Estimated by a model fitted to DFT

Q: What does ML-predicted r²SCAN+rVV10 give for SiO2(100) (P41212) covered by PbS(110) (Fm-3m)?
A: The work of separation is 1.76 J/m².

Q: What does ML-predicted r²SCAN+rVV10 give for the Ca(111)–baddeleyite-type HfO2(111) interface (remark: this method failed a lab check: a work of adhesion's change between two substrates)?
A: The work of separation is 1.28 J/m².

Task: estimate the ML-predicted r²SCAN+rVV10 result for ZrO2(001) (P42/nmc) covered by PdSe2(001) (Pbca).
Answer: work of separation 0.32 J/m²

Task: estimate the ML-predicted r²SCAN+rVV10 result for Mo5Si3(110) (I4/mcm) covered by NdPt2(110) (Fd-3m).
Answer: work of separation 3.69 J/m²

Q: What does ML-predicted r²SCAN+rVV10 give for TiRe(110) (Pm-3m) covered by LaSn3(110) (Pm-3m)?
A: The work of separation is 2.99 J/m².

Task: estimate the ML-predicted r²SCAN+rVV10 result for Mg2Sn(111) (Fm-3m) covered by Ta2B(001) (I4/mcm) (remark: this method failed a lab check: work of separation).
Answer: work of separation 1.81 J/m²

Q: What does ML-predicted r²SCAN+rVV10 give for RbI(100) (Fm-3m) covered by K(110) (Im-3m) (remark: this method failed a lab check: work of separation)?
A: The work of separation is 0.18 J/m².

Q: What does ML-predicted r²SCAN+rVV10 give for RbLuS2(10-14) (R-3m) covered by Ge(110) (Fd-3m)?
A: The work of separation is 0.62 J/m².

Task: estimate the ML-predicted r²SCAN+rVV10 result for PtGeSe(010) (Pca21) covered by PdCu3(100) (Pm-3m) (remark: this method failed a lab check: work of separation).
Answer: work of separation 1.93 J/m²

Q: What does ML-predicted r²SCAN+rVV10 give for YScO3(100) (Pnma) covered by NbAu2(11-20) (P6/mmm) (remark: this method failed a lab check: work of separation)?
A: The work of separation is 1.72 J/m².

Task: estimate the ML-predicted r²SCAN+rVV10 result for Pd(110) (Fm-3m) covered by YB2(10-11) (P6/mmm).
Answer: work of separation 4 J/m²

Q: What does ML-predicted r²SCAN+rVV10 give for Pm-3m TmAu(110) on I-42d SiO2(101) (remark: this method failed a lab check: work of separation)?
A: The work of separation is 2.74 J/m².

Q: What does ML-predicted r²SCAN+rVV10 give for P6422 TaSi2(0001) on R3m InSe(0001) (remark: this method failed a lab check: work of separation)?
A: The work of separation is 0.67 J/m².

Q: What does ML-predicted r²SCAN+rVV10 give for Cmcm ScGe2(021) on P4mm BaTiO3(110) (remark: this method failed a lab check: work of separation)?
A: The work of separation is 1.21 J/m².

Task: estimate the ML-predicted r²SCAN+rVV10 result for SrAl4O7(100) (C2/c) covered by IrSi(010) (Pnma) (remark: this method failed a lab check: work of separation).
Answer: work of separation 0.81 J/m²

Q: What does ML-predicted r²SCAN+rVV10 give for NiSi(001) (Pnma) covered by LaSn3(100) (Pm-3m)?
A: The work of separation is 2.07 J/m².

Q: What does ML-predicted r²SCAN+rVV10 give for Si3N4(0001) (P63/m) covered by Be(0001) (P63/mmc) (remark: this method failed a lab check: work of separation)?
A: The work of separation is 2.27 J/m².

Q: What does ML-predicted r²SCAN+rVV10 give for YIr2(100) (Fd-3m) covered by Ir2Si(001) (Pnma)?
A: The work of separation is 4.04 J/m².

Q: What does ML-predicted r²SCAN+rVV10 give for P42/mnm V8N(100) on Fm-3m Ag(110)?
A: The work of separation is 2.92 J/m².

Task: estimate the ML-predicted r²SCAN+rVV10 result for ZrTe2(0001) (P-3m1) covered by TaS3(10-2) (P21/m).
Answer: work of separation 0.17 J/m²

Task: estimate the ML-predicted r²SCAN+rVV10 result for Cmcm Hf3AlN(010) on Pnma LaGaO3(100) (remark: this method failed a lab check: work of separation).
Answer: work of separation 3.02 J/m²

Task: estimate the ML-predicted r²SCAN+rVV10 result for Nb(110) (Im-3m) covered by Zr9S2(001) (I41/amd).
Answer: work of separation 3.74 J/m²

Task: estimate the ML-predicted r²SCAN+rVV10 result for Pnma GaO2H(100) on P4/nmm PbBrF(001).
Answer: work of separation 0.22 J/m²

Task: estimate the ML-predicted r²SCAN+rVV10 result for Mo2N(001) (I41/amd) covered by LaRh(111) (Cmcm).
Answer: work of separation 2.52 J/m²

Task: estimate the ML-predicted r²SCAN+rVV10 result for Pm-3m BaSnO3(100) on P63mc ZnO(10-10).
Answer: work of separation 1.49 J/m²

Task: estimate the ML-predicted r²SCAN+rVV10 result for K3Sb(10-11) (P63/mmc) covered by BaMg2Bi2(10-11) (P-3m1).
Answer: work of separation 0.53 J/m²

Task: estimate the ML-predicted r²SCAN+rVV10 result for BaTiO3(11-20) (R3m) covered by Os(0001) (P63/mmc) (remark: this method failed a lab check: work of separation).
Answer: work of separation 1.34 J/m²

Q: What does ML-predicted r²SCAN+rVV10 give for Ca(100) (Fm-3m) covered by NdZn(100) (Pm-3m)?
A: The work of separation is 1.58 J/m².

Q: What does ML-predicted r²SCAN+rVV10 give for HoRh(111) (Pm-3m) covered by YSi2(11-20) (P6/mmm)?
A: The work of separation is 3.21 J/m².

Task: estimate the ML-predicted r²SCAN+rVV10 result for Rb2PtC2(10-10) (P-3m1) covered by AcH2(111) (Fm-3m) (remark: this method failed a lab check: work of separation).
Answer: work of separation 0.21 J/m²

Q: What does ML-predicted r²SCAN+rVV10 give for P63/mmc Hf2S(10-12) on Fd-3m Si(111) (remark: this method failed a lab check: work of separation)?
A: The work of separation is 3.42 J/m².

Task: estimate the ML-predicted r²SCAN+rVV10 result for NbAs(001) (I41md) covered by Ti2GaC(0001) (P63/mmc).
Answer: work of separation 4.31 J/m²